Neural-network predictions for possibly hypothetical materials:

| formula | space group | method | predicted smallest valence-to-conduction band separation at the same k-point [eV] |
|---|---|---|---|
| AgCuMgGeTe4 | Pc | ML-r²SCAN+rVV10 | 0.51 |
| AgNb3O8 | Ibam | ML-DFT (r2SCAN) | 2.08 |
| ZnTiSn(PO4)3 | R3c | ML-r²SCAN+U | 1.22 |
| Na2Mo3O10 | C2/c | ML-DFT (r2SCAN) | 3.62 |
| Ba2CuWO6 | Fm-3m | ML-r²SCAN+U | 1.96 |
| Mg3NiTa2O9 | P321 | ML-hybrid DFT (HSE06) | 5.22 |
| KBeP | P4/nmm | ML-r²SCAN+rVV10 | 1.89 |
| Tl2AgI3 | R-3 | ML-HSE06+D3 | 3.07 |
| Ga2AtI2BrCl2 | C2/c | ML-r²SCAN+U+rVV10 | 2.61 |
| Ba3Fe2IrO9 | P-3m1 | ML-r²SCAN+U | 0.88 |
| KCaUBr6 | P-31c | ML-r²SCAN+U | 2.61 |
| Cs2Rb4Ac3F15 | Pnma | ML-hybrid DFT (HSE06) | 7.93 |
| Si2(PO4)(OH) | P21 | ML-hybrid DFT (HSE06) | 6.43 |
| MgCd3Te4 | Amm2 | ML-HSEsol | 1.90 |
| GaAlS2Cl2 | Pm | ML-hybrid DFT (HSE06) | 4.60 |
| Sr2Cu2NpS5 | C2/m | ML-r²SCAN+rVV10 | 0.75 |